Learned estimates of DFT results for known or invented materials (not first-principles results)

triclinic Sn(OH)Cl (P-1) / ML-r2SCAN+rVV10 / atomic volume 17.7 Å^3/atom